According to ML-DFT (r2SCAN), amorphous Al90Y10 oxide (remark: a learned potential made the glass) has a formation energy of -3.18 eV atom⁻¹. According to ML-r2SCAN+D3, amorphous Ge16Se68S16 (remark: a learned potential made the glass) has a formation energy of -0.05 eV atom⁻¹. According to ML-DFT (r2SCAN), a-Ga30Ti10O49.8N10.2 (remark: a learned potential made the glass) has a formation energy of -2.16 eV atom⁻¹. At the ML-DFT (r2SCAN) level, amorphous Si84Al10Y6 oxynitride with 20% N (remark: a learned potential made the glass) shows a formation energy of -2.53 eV atom⁻¹. At the ML-r2SCAN+D3 level, amorphous Te24Se76 (remark: a learned potential made the glass) shows a formation energy of 0.08 eV atom⁻¹. According to ML-DFT (r2SCAN), amorphous Si81Al11Ti8 oxynitride with 37% N (remark: a learned potential made the glass) has a formation energy of -2.17 eV atom⁻¹. At the ML-DFT (r2SCAN) level, melt-quenched amorphous Y–Si–O–N (20.6 at.% Y, 19 at.% Si, 43.5 at.% O and 16.9 at.% N) (remark: a learned potential made the glass) shows a formation energy of -2.83 eV atom⁻¹. At the ML-DFT (r2SCAN) level, a-Si18.5Sc17.8O63.7 (remark: a learned potential made the glass) shows a formation energy of -3.26 eV atom⁻¹.